Estimates, from a fitted model

For each compound: ML-estimated band-gap energy [eV]; ML-estimated formation enthalpy [eV/atom]
Mg1.6Cd2.4Sb3: 0.43 -0.25
Cu1.824Co0.096O0.9N0.18: 2.0 -0.46
Cs3Bi0.58Sb1.42Br9 (No. 164): 2.4 -1.31
La2P2SO9: 7.0 -3.04
AsSBr: 2.4 -0.34
Ag3SCl (Pm-3m): 1.2 -0.29
Cu2ZnSn0.56Ge0.44S4: 1.7 -0.58
SrLaAgSe2S: 2.3 -1.82
Na2In2SnS6: 2.6 -0.90
PdSe0.6S1.4: 0.76 -0.27
RbZrAgSe3: 1.2 -1.22
AgBaPS4: 3.3 -1.05
Nb0.64Sn0.36S2: 1.0 -0.87
Cu2ZrS3: 1.3 -1.05
In0.98Ga0.02P: 1.4 -0.35
Sr2ScAsO6: 4.0 -3.02